| Compound | Symmetry | Case | Functional | Ionization potential [eV] |
|---|---|---|---|---|
| Na3Ca2SbO6 | Fddd | (111) surface | ML-r2SCAN | 3.98 |
| Cd15SnTe16 | P21 | (100) surface | ML-r2SCAN | 5.22 |
| ZnTl₂SiP₄ | P-1, No. 2 | (121) surface | ML-r2SCAN | 5.13 |
| Co₂CrRh₃S₈ | R-3m, No. 166 | (10-14) surface | ML-r2SCAN+rVV10 | 5.44 |
| CsIrO₂ | Pbcm, No. 57 | (100) surface | ML-r2SCAN+rVV10 | 1.54 |
| (CSe2)(SSe2F2) | P-421m | (001) surface | ML-r2SCAN+rVV10 | 5.97 |
| Y₂TiGeO₇ | P6₅22, No. 179 | (0001) surface | ML-r2SCAN | 6.30 |
| RbGaTe₂ | I4/mcm, No. 140 | (100) surface | ML-r2SCAN+rVV10 | 5.42 |
| Mn3PdF8 | R-3 | (0001) surface | ML-r2SCAN+U | 6.64 |
| NiZn₂F₆ | P4₂/mnm, No. 136 | (001) surface | ML-r2SCAN | 7.06 |
| PbLa₂O₄ | C2/m, No. 12 | (100) surface | ML-r2SCAN+rVV10 | 5.03 |
| K₂Mn₃(HPO₃)₄ | R-3m, No. 166 | (01-12) surface | ML-r2SCAN | 4.48 |
| Al₃In₃Ga₂Au₂Se₁₂S | C2, No. 5 | (010) surface | ML-r2SCAN | 5.86 |
| RbH₃Se₂O₆ | P2₁/c, No. 14 | (100) surface | ML-r2SCAN+rVV10 | 6.76 |
| TlBH₄ | P4₂/nmc, No. 137 | (001) surface | ML-r2SCAN | 6.27 |
| MgBr₄ | P-1, No. 2 | (010) surface | ML-r2SCAN+rVV10 | 6.98 |